{"compound": "ScPt2Ge", "space_group": "P6_3/mmc", "method": "ML-DFT (r2SCAN)", "solar absorptivity of the opaque material [%]": 48.1}
{"compound": "Fe2RuHg", "space_group": "P4_2/mcm", "method": "ML-DFT (r2SCAN)", "solar absorptivity of the opaque material [%]": 37.1}